Neural-network predictions for possibly hypothetical materials (not calculations).

an amorphous SiO$_{2}$–HfO$_{2}$ dielectric stack incorporating a layer of Ba–Ta–O with cation fractions of 75% Ba and 25% Ta was studied in ML-r²SCAN (remark: a learned potential made the glass; this method failed a lab check; the HfO2 is largely crystalline), where its threshold shift equals -1.123 V.